Provenance: each value below was estimated by a machine-learned model emulating the named method, and none was calculated or measured. Some random noise has been added.

Result for the Si-Ni pair (Si$_{\mathrm{O}}$–Ni$_{\mathrm{i}}$) in cuprous oxide (Cu$_{2}$O) (Pn$\bar{3}$m, cubic), surrogate hybrid DFT (HSE06) level, E$_{b}$ for neutral pair from neutral constituents (isolated defects minus complex): 2.1 eV.
With surrogate hybrid DFT (HSE06), the E_b for neutral pair from neutral constituents (energy cost of separating the pair) for the H-W pair (H_O–Wᵢ) in hafnon (hafnium(IV) silicate) is about 3.4 eV.
Property: E$_b$ for neutral defects (positive if bound); system: the $\mathrm{C_{As}}$-$\mathrm{H_{i}}$ complex in cubic gallium arsenide; surrogate hybrid DFT (HSE06) value: 2.4 eV.
The binding energy (positive if they attract) (between neutral defects) obtained with surrogate hybrid DFT (HSE06) for the Si<sub>Ge</sub>–Ru<sub>i</sub> complex in rutile germania (P4<sub>2</sub>/mnm, No. 136) is 1.0 eV.
